These notes report only estimates from a machine-learned model of what the named methods would give, not calculations or measurements. Some random noise has been added.

Surrogate HSE06 predicts the binding energy (positive if they attract) (between neutral defects) for W on B's site next to interstitial Ag in cubic BAs (F-43m) to be about 2.87 eV.
For the complex formed by a vacancy on the Si sublattice and substitutional Ru on the Si site (V(Si)–Ru(Si)) in hafnon (hafnium silicate), surrogate HSE06 gives the binding energy of the complex for neutral pair from neutral constituents (isolated defects minus complex) as about 1.1 eV.
For interstitial Nb next to interstitial Ti in rutile TiO2 (P42/mnm), we find the surrogate HSE06 binding energy for neutral defects (> 0 is attractive) to be -0.7 eV.
Note that the surrogate HSE06 binding energy (neutral pair from neutral constituents, positive means attraction) for Sb_Ga-Ni_Ga in zinc-blende gallium monophosphide is 1.11 eV.
If surrogate HSE06 is used for a single Bi atom replacing Mo in the first coordination shell of Br on the Se sublattice in MoSe₂ monolayer, the resulting neutral binding energy (referenced to the two isolated neutral defects, positive if pairing is favoured) is about 1.8 eV.
The table lists the surrogate HSE06 defect-defect binding energy for the nearest-neighbour pair of the V_S defect and one Si atom in place of a host S atom in WS₂ monolayer (remark: all defects neutral) as 0.4 eV.
Property: binding energy (isolated defects minus complex) for neutral pair from neutral constituents; system: Ti on Si's site next to interstitial S in ZrSiO4 (I41/amd); surrogate HSE06 value: 1.5 eV.
Density functional theory with surrogate HSE06 puts the binding energy (positive if they attract) (between neutral defects) for a vacancy of O next to interstitial Ta in anatase TiO2 (I41/amd) at -0.1 eV.
